Approximate values from a learned model for real and hypothetical materials:

## InxAl1−xAs (x = 0.625)/Zn0.5625Mg0.4375S0.75Se0.25 heterojunction, coherently strained to (001)-oriented GaSb
ML-HSE06 with spin–orbit coupling results
remark: this method failed a lab check
barrier height for holes going from In0.625Al0.375As to Zn0.5625Mg0.4375S0.75Se0.25: 1.1 eV

## Lu3SCl7(10-12) surface (No. 156), from the bulk band edges
ML-r2SCAN+rVV10 results
ionisation energy: 7.7 eV

## Zn4MnOSe4 (No. 8)
ML-r2SCAN results
formation energy per atom: -1.0 eV per atom

## PtSi(100)/BaSnO3(110) interface
ML-r2SCAN+rVV10 with HSE06 band edges results
remark: this method failed a lab check
barrier height ΦBn: -0.4 eV

## amorphous P49Sn37Zn14 oxide
ML-r2SCAN results
remark: a learned potential made the glass
static dielectric constant: 8

## Li2CaBeAl2N4(102) surface (No. 4)
ML-r2SCAN results
ionisation energy: 3.6 eV

## RbZn4(BO3)3 (P2/c)
ML-r2SCAN and HSE06 results
high-frequency dielectric constant ε∞: 2.7

## B3AsO6 (No. 9)
ML-r2SCAN results
hole effective mass mh*: 5 mₑ

## Sm4Bi3 (No. 220)
ML-r2SCAN, quasi-harmonic to first order results
r²SCAN orientation-averaged coefficient of linear thermal expansion at 300 K: 14 ppm/K

## Hf8Ti9Co6Re2W3 (P-62m), (20-21) surface
an ML model of the study of adsorption in HSE06+D4 (starting from r2SCAN's structures) results
F adsorption energy (HSE06+D4): -2.9 eV

## CuScO2(10-10)/CaMg2Bi2(10-11) interface
ML-r2SCAN+rVV10 with HSE06 band edges results
barrier height for holes going from CuScO2 to CaMg2Bi2: -2.8 eV

## RbV6O11 (No. 4)
ML-r2SCAN+U results
hole effective mass mh*: 6 mₑ

## C4H3KO4 (No. 1)
ML-r2SCAN+rVV10 results
formation energy per atom: -0.9 eV per atom

## Ni3Ag21C8 (No. 1)
ML-r2SCAN results
formation energy per atom: 0.1 eV per atom

## C17H17NO4Zn (No. 5), for T = 300 K
ML-r2SCAN results
isotopically pure κph: 1.3 W/m·K

## PbScFeTiO6 (No. 4)
ML-HSE06 results
estimated electronic band gap: 3.0 eV

## manganese (No. 217), rhodium dissolved at low concentration
ML-r2SCAN results
heat of solution with respect to the pure elemental solute: -1.1 eV

## MnGe2Te4 (No. 97), for T = 300 K
ML-r2SCAN+rVV10 results
isotopically pure κph: 1.4 W/m·K

## amorphous SiO2/HfO2 with an oxide layer of 50% Pb and 50% V
ML-r2SCAN results
remark: a learned potential made the glass; this method failed a lab check; the HfO2 is largely crystalline
shift in threshold voltage: -0.56 V

## Ru (P63/mmc), dilute Cr solute
ML-r2SCAN results
heat of solution with respect to the pure elemental solute: 0.2 eV

## Zn0.74Ge0.13Ga0.13O1.2 glass
ML-r2SCAN+rVV10 results
remark: a learned potential made the glass
formation energy: -1.7 eV per atom

## Tl5Se2I(112) surface (No. 140)
ML-r2SCAN+rVV10 results
specific surface energy: 0.3 J/m2

## Si-B-H glass (24 at.% B and 8 at.% H, balance Si, density 2.265 g/cm³)
ML-r2SCAN+rVV10 results
remark: a learned potential made the glass
modulus of elasticity in tension: 120 GPa

## magnesium silicon titanium oxynitride glass (Si/(Mg+Si+Ti) = 0.36, Ti/(Mg+Si+Ti) = 0.09, N/(N+O) = 0.36)
ML-r2SCAN results
remark: a learned potential made the glass
estimated band gap (tail states included): 2.6 eV